Predictions of a model fitted to DFT for materials that may not exist (not simulated directly).

Calculations on monoclinic Mg8PtAg2 in C2/m, No. 12 with ML-DFT-r2SCAN yield a daylight transmittance of a 10 nm film of 22.9 %.

With ML-DFT-r2SCAN, we obtain for tetragonal Y2ScPdO in P4/mmm, No. 123 a daylight transmittance of a 10 nm film of 36.7 %.

Calculations on GeCr6N4 in Cmcm with ML-DFT-r2SCAN yield a daylight transmittance of a 10 nm film of 26.8 %.

Calculations on In2CrB6 in P6/mmm with ML-DFT-r2SCAN yield a daylight transmittance of a 10 nm film of 26.3 %.

With ML-DFT-r2SCAN, we obtain for orthorhombic SbIr2Si in Pmmn, No. 59 a daylight transmittance of a 10 nm film of 28.7 %.

Calculations on rhombohedral LaY2Pd2Al7 in R-3m, No. 166 with ML-DFT-r2SCAN yield a daylight transmittance of a 10 nm film of 20.6 %.

Calculations on orthorhombic Ti6Ga2N in Cmc21, No. 36 with ML-DFT-r2SCAN yield a daylight transmittance of a 10 nm film of 23.1 %.

With ML-DFT-r2SCAN, we obtain for orthorhombic WNiIr in Imm2, No. 44 a daylight transmittance of a 10 nm film of 12.5 %.

Calculations on Re3Si in Pm-3m with ML-DFT-r2SCAN yield a daylight transmittance of a 10 nm film of 14.5 %.

With ML-DFT-r2SCAN, we obtain for orthorhombic CaY5Al3 in Pnma, No. 62 a daylight transmittance of a 10 nm film of 28.6 %.

Calculations on orthorhombic Mg3Ga2Rh6N3 in Cmmm, No. 65 with ML-DFT-r2SCAN yield a daylight transmittance of a 10 nm film of 29.5 %.

With ML-r²SCAN+rVV10, we obtain for tetragonal Sr2La4As3C2 in I4/mmm, No. 139 a daylight transmittance of a 10 nm film of 45.3 %.

Calculations on IrHo5 in C2/m with ML-DFT-r2SCAN yield a daylight transmittance of a 10 nm film of 30.1 %.

With ML-r²SCAN+rVV10, we obtain for SrMo6Te3S3 in P-6 a daylight transmittance of a 10 nm film of 29.2 %.

Calculations on hexagonal Mg14HfTe in P-6m2, No. 187 with ML-DFT-r2SCAN yield a daylight transmittance of a 10 nm film of 19.3 %.

Calculations on BaZnInAg2 in Imm2 with ML-DFT-r2SCAN yield a daylight transmittance of a 10 nm film of 31.8 %.